Crystal, Space group, System, Method, Result
Sr2Ir4AlSi3, P-4m2, -, ML-r2SCAN meta-GGA, predicted E_g 0.0 eV
Te, Cmce, dilute carbon substitutional, ML-r²SCAN+rVV10, solution enthalpy referenced to the pure solute element 3.4 eV
Ir(111)–WSSe monolayer (Se side down) interface, -, -, ML-r²SCAN+rVV10, work per unit area to rigidly separate the interface 1.0 J/m^2
WMnMg₂N₄, Pmmn, -, ML-r2SCAN meta-GGA, heat of formation -0.9 eV per atom